Estimated by a model fitted to DFT

| Compound | Symmetry | System | Method | Result |
|---|---|---|---|---|
| monoclinic HfO2 | P21/c | Na on Hf's site next to Zr on Hf's site | ML-predicted HSE06 | pairing energy for Fermi level at the host's own trapped hole's level (positive if bound) -0.1 eV |
| 4H-SiC | - | vacancy–P defect pair (VSi–PSi) | ML-HSE06 | pairing energy for P$_{\mathrm{Si}}^{+}$ + V$_{\mathrm{Si}}^{-}$ ⇌ (P$_{\mathrm{Si}}$-V$_{\mathrm{Si}}$)$^{0}$ (positive if bound) 0.66 eV |
| wurtzite AlN | P63mc | As on N's site next to P on Al's site | ML-HSE06 | pairing energy for As$_{\mathrm{N}}^{0}$ + P$_{\mathrm{Al}}^{0}$ ⇌ (As$_{\mathrm{N}}$-P$_{\mathrm{Al}}$)$^{0}$ (positive if bound) 1.3 eV |
| θ-Al$_{2}$O$_{3}$ | - | Mg–C defect pair (MgAl–CAl) | estimated HSE06 | pairing energy for C$_{\mathrm{Al}}^{+}$ + Mg$_{\mathrm{Al}}^{-}$ ⇌ (C$_{\mathrm{Al}}$-Mg$_{\mathrm{Al}}$)$^{0}$ (positive if bound) 0.81 eV |